a-Te<sub>0.5</sub>Sb<sub>0.3</sub>Se<sub>0.2</sub>
functional: an ML model of a learned potential
density: 5.80 g/cm³

amorphous Ti54Al35Y11 oxide
functional: an ML model of a learned potential
density: 4.11 g/cm³